Be$_{3}$Ru/a-ZrO$_{2}$, interfacial oxygen 4.5 nm⁻²; ML-r²SCAN (remark: a learned potential made the glass; this method failed a lab check); effective work function: 3.8 eV
crystalline Hf$_{3}$MnN$_{4}$/a-ZrO$_{2}$, interfacial oxygen 2 nm⁻²; ML-r²SCAN (remark: a learned potential made the glass; this method failed a lab check); effective work function: 3.7 eV
crystalline HfZrN$_{2}$/a-Al$_{2}$O$_{3}$; ML-r²SCAN (remark: a learned potential made the glass; this method failed a lab check); effective work function: 4.7 eV
AuBi/a-HfO$_{2}$, interfacial oxygen 7 nm⁻²; ML-r²SCAN (remark: a learned potential made the glass; this method failed a lab check); effective work function: 5.3 eV
crystalline NiMo/a-HfO$_{2}$; ML-r²SCAN (remark: a learned potential made the glass; this method failed a lab check); effective work function: 4.2 eV
Al$_{3}$Sr/a-HfO$_{2}$; ML-r²SCAN (remark: a learned potential made the glass; this method failed a lab check); effective work function: 3.3 eV
NbW/a-HfO$_{2}$; ML-r²SCAN (remark: a learned potential made the glass; this method failed a lab check); effective work function: 3.8 eV
IrAl on amorphous SiO2; ML-r²SCAN (remark: a learned potential made the glass; this method failed a lab check); effective work function: 4.2 eV